## Cu2CdGeTe2S2 (Fmm2), at 300 K
ML-r2SCAN+rVV10 results
lattice contribution to thermal conductivity in the isotopically pure limit: 3.18 W m-1 K-1

## Ra3BiI3 (Pm-3m)
ML-r2SCAN+rVV10 results
remark: without LO-TO splitting
highest optical phonon frequency at Γ: 105 cm^-1

## Mg2SbN (R-3m), (11-20) surface plane
ML-r²SCAN results
work function φ: 3.75 eV

## TaRhAl (P-3m1)
ML-r²SCAN results
ΔE_f: -0.63 eV/atom

## Y6RhAs2S3 (P6322)
ML-r²SCAN results
B_0: 85 GPa

## Sc4Al12InN17 (Cmm2)
ML-r2SCANh results
ΔE_f: -1.57 eV/atom

## SrHfO3–LaAlxY1−xO3 (x = 0.75) heterointerface (substrate: LaInO3(001))
an ML model of a dielectric-dependent hybrid+SOC results
remark: this method failed a lab check
valence band step from LaAl0.75Y0.25O3 to SrHfO3: -0.57 eV

## K2ZrSi3O9 (P63/m), zirconium-site niobium
ML-r2SCAN with HSE06 band edges results
remark: further charges may be stable
charge-state transition level (0/1-) referenced to the VBM: 5.61 eV

## TaSiS4 (Pm), (0 0 1) surface plane
ML-RPBE results
E_ad of H using RPBE: 0.53 eV

## Ca2InN (Cmcm)
ML-PBEsol results
estimated energy gap: 0.00 eV

## NdHg (110)/ScAl3C3 (0001) interface
ML-r2SCAN+rVV10 with HSE06 band edges results
remark: this method failed a lab check; 4f levels left out
Schottky barrier height for electrons: 0.39 eV

## melt-quenched amorphous 57SiO2-43HfO2 (mol%)
ML-r²SCAN results
remark: a learned potential made the glass
static relative permittivity: 8.0

## Sn3Au2 (Immm), (1 1 0) surface plane
ML-RPBE results
E_ad of H using RPBE: 0.32 eV

## GaAs1−xSbx (x = 0.8125)–InxGa1−xP (x = 0.0625) heterointerface (substrate: In0.5Al0.5Sb(110))
ML-HSE06+SOC results
remark: this method failed a lab check
valence band step from In0.0625Ga0.9375P to GaAs0.1875Sb0.8125: 0.35 eV

## SnAs (C2/m), hydrogen interstitial
an ML model of the study of a defect (r2SCAN+rVV10, against HSE06's band edges) results
remark: further charges may be stable
ΔH_f of the defect at E_F = E_VBM + E_g/2 in its most favorable growth limit: 1.49 eV

## amorphous Al43Ta34As23 oxide
an ML model of a learned potential results
dens.: 4.73 g/cm^3

## Sr(111) on Zr-ended Zr2SnC(0001) (211 MAX structure)
ML-r2SCAN+rVV10 results
remark: this method failed a lab check
ideal work of separation (W_sep): 1.89 J m-2

## Ca2MgWO6 (I4/m)
ML-r²SCAN results
remark: without LO-TO splitting
highest optical phonon frequency at Γ: 849 cm^-1

## NaCa2Nb4In2Ni2 (P2/m), (1 0 0) surface plane
ML-r²SCAN results
work function φ: 2.87 eV

## CrSBr (001)/PrAlO3 (01-12) interface
ML-r2SCAN+rVV10 results
remark: this method failed a lab check
separation work: 0.38 J m-2

## melt-quenched amorphous Si52As6Se42
ML-HSE06 results
remark: a learned potential made the glass
estimated band gap (tail states excluded): 2.31 eV

## Ca2Au3Zn4Ga (P-4m2), (0 0 1) surface plane
ML-r²SCAN results
surface energy σ: 0.98 J m-2

## PdRu (P4/mmm)
ML-r2SCAN, from the Fermi surface results
direction-averaged plasma frequency: 7.26 eV

## Ca4MgZnPPd6 (P-3m1)
ML-r²SCAN results
B_0: 76 GPa

## amorphous Ni48Sr36La9Si7 oxide
ML-r2SCAN with HSE06's shift results
remark: a learned potential made the glass; this method failed a lab check
estimated Tauc gap energy E_T: 4.06 eV

## CdRh2S4 (Fd-3m), Rh and Cd on each other's sites, charge: 0
ML-r2SCAN+rVV10 results
energy cost of swapping two nearby atoms: 1.99 eV

## MgSiP2 (P21/c), antisite phosphorus on the silicon sublattice, in the growth environment that most promotes this defect
ML-r2SCAN with HSE06 band edges results
remark: further charges may be stable
defect formation enthalpy with the Fermi energy at midgap: 0.88 eV

## Y2AgAu2 (P4/mbm)
ML-r²SCAN results
ΔE_f: -0.75 eV/atom

## P21/c Pt5Se4(001) on R-3m CuRhO2(10-14)
ML-r2SCAN+rVV10 with HSE06 band edges results
remark: this method failed a lab check
Schottky barrier height for electrons: 1.41 eV

## Cu2GeSe3 (010) grown on K2O (111)
ML-r2SCAN+rVV10 with HSE06 band edges results
valence band step from K2O to Cu2GeSe3: 0.09 eV

## Al10Ga5Ru3 (Imm2)
ML-r²SCAN results
bulk resistivity at room temperature: 58 μΩ-cm

## Pnma Fe3C(110) on F-43m AlSb(100)
ML-r2SCAN+rVV10 with HSE06 band edges results
remark: this method failed a lab check
Schottky barrier height for electrons: 1.15 eV